# Learned estimates of DFT results for known or invented materials (not calculations)

Formula	Theory	Remark	Electron barrier [eV]
interface between Al0.9Si0.1Te1.55 and single-layer MoTe2	ML-r2SCAN with hybrid band edges	a learned potential made the glass; this method failed a lab check	1.12